Estimates for ideal, clean interfaces

Crystal & Functional & Work per unit area to separate the interface into two free surfaces [J m-2] \\
\hline
fluorite-type NiSi$_2$ (110)/tetragonal Ir$_3$Si (101) & ML-estimated r2SCAN+rVV10 & 3.92 \\
trigonal HfS$_2$ (0001)/hexagonal LiO (0001) & ML-estimated r2SCAN+rVV10 & 0.55 \\